6H-SiC(000-1)–ScRh3 interface by ML-r2SCAN with HSE06 band edges (remark: this method failed a lab check) => n-SBH 0.92 eV
NaTiVN3 [#7], (001) surface by ML-DFT (r2SCAN) => surface energy σ 0.80 J m-2
LaRh2B2 [Fddd], (100) surface by ML-DFT (r2SCAN) => surface energy σ 1.62 J m-2
indium(II) sulfide [#187], F incorporated on the S sublattice (FS) by ML-hybrid DFT (HSE06) (remark: further charges may be stable) => (1+/0) thermodynamic transition level above the valence band edge 1.30 eV
Na4Li2C3O9 [#8] by ML-DFT (r2SCAN) => electron effective mass 0.68 mₑ
rhodium(001)/rock salt-structured zirconium carbide (001) interface by ML-r2SCAN+rVV10 (remark: this method failed a lab check) => ideal work of separation 3.77 J m-2
Ba4Ga3Sn2Ge7 [#2], (110) surface by ML-DFT (r2SCAN) => vacuum work function 3.34 eV
V3Ta gate on a-ZrO2, with 4.5 O/nm² at the interface by ML-DFT (r2SCAN) (remark: a learned potential made the glass; this method failed a lab check) => EWF 3.90 eV